compound & symmetry & case & functional & remark & result \\
\hline
orthorhombic HfSi$_2$(010) on triclinic HfZrO$_4$(001) [baddeleyite (001)], lattice match 2 & - & - & ML-r2SCAN+rVV10 with HSE06 band edges & this method failed a lab check & electron barrier height 1.04 eV \\
zinc thorium carbide (ZnTh$_2$C$_3$) & P6$_3$/mmc & - & ML-r²SCAN & - & estimated energy band gap 0.00 eV \\
ordered ZrAl$_{0.5}$In$_{0.5}$ & P6$_3$/mmc & aluminum vacancy diffusion, path: the easiest & ML-r2SCAN on a learned potential's paths & - & migration energy 1.06 eV \\
W-In-Zn compound WIn$_3$Zn$_2$ & Pmn2$_1$ & (001) face & ML-r²SCAN & - & surface energy 0.85 J/m2 \\
AgPtTaS6 & P-31c & - & ML-HSE06 & - & ε$_∞$ 14.2 \\
gallium ruthenium oxide (Ga$_3$RuO$_6$) & C2 & (10$\bar{1}$) face & ML-r²SCAN & - & surface energy 1.30 J/m2 \\
Tl6Ti2O7 & R-3 & Ti and Tl on each other's sites, charge: 0 & ML-r²SCAN & - & swap energy ΔE$_{swap}$ for two nearby atoms 3.09 eV \\
tungsten aluminum silicide (WAlSi) & P4/mmm & - & ML-r²SCAN & - & direction-averaged coefficient of linear thermal expansion (CLTE) at 300 K 7.1 ×10⁻⁶ K⁻¹ \\
Al1 Cu1 Se1 Te1 & Cc & copper antisite on the aluminum site, under the most favorable growth conditions for the defect & ML-r2SCAN+rVV10 with HSE06 band edges & further charges may be stable & formation energy for E$_F$ in the middle of the band gap 0.10 eV \\
Hf-Cd compound Hf$_2$Cd & I4/mmm & (103) face & ML-r²SCAN & - & electron work function 4.32 eV \\
amorphous Sn39Te16Se45 & - & - & ML-r2SCAN+rVV10 & a learned potential made the glass & volumetric mass density 5.47 g/cc \\
β-Ga$_2$O$_3$(001)/Y$_3$Si$_5$ interface & - & - & ML-r2SCAN with HSE06 band edges & this method failed a lab check & electron barrier height -0.10 eV \\
interface between Sn(100) and BN(110) (zinc blende type) & - & - & ML-r2SCAN+rVV10 with HSE06 band edges & - & electron barrier height 2.29 eV \\
C10H13ClN4O & Cc & (010) surface & ML-r2SCAN+rVV10 & - & ionization energy 5.57 eV \\
ordered Zn$_{0.3}$Cd$_{0.2}$Hg$_{0.5}$Se$_{0.4}$S$_{0.6}$ & P$\bar{1}$ & - & ML-HSE06 & - & ε$_∞$ 7.03 \\
Ag2 Ca1 Ge1 S3 Se1 & P1 & - & ML-r²SCAN & - & total (electronic + ionic) dielectric constant 14.0 \\